Formula & Space group & Functional & Poisson ratio \\
\hline
YScO3 & P63/mmc & ML-r2SCAN meta-GGA & 0.298 \\
sodium manganese pyrophosphate (Na$_2$MnP$_2$O$_7$) & #2 & ML-r2SCAN+U & 0.279 \\
FeSi$_4$Sn$_3$Ir$_5$Ru$_2$ & #65 & ML-r2SCAN meta-GGA & 0.326 \\
NaUO$_2$(SeO$_3$)Cl & #14 & ML-r2SCAN meta-GGA & 0.259 \\
Mg$_3$Cu$_2$In & #123 & ML-r2SCAN meta-GGA & 0.310 \\
Pr$_2$Co$_2$SiC & #71 & ML-r2SCAN meta-GGA & 0.337 \\
La$_3$Ni$_4$Al$_7$ & #12 & ML-r2SCAN meta-GGA & 0.308 \\
Nb$_2$PtW$_3$ & #194 & ML-r2SCAN meta-GGA & 0.324 \\
Mg$_3$Sb$_8$La & #160 & ML-r2SCAN meta-GGA & 0.338 \\
Fe$_4$SiAs$_3$ & #14 & ML-r2SCAN meta-GGA & 0.204 \\
In2MgRh & R3m & ML-r2SCAN+rVV10 & 0.340 \\
Ba2Zn2Ge & C2/m & ML-r2SCAN meta-GGA & 0.250 \\